Machine-learning estimates, not calculations

Fd-3m HfW2(110) covered by Im-3m niobium(110) was studied in surrogate r2SCAN+rVV10, where its interfacial work of separation equals 4.75 J/m².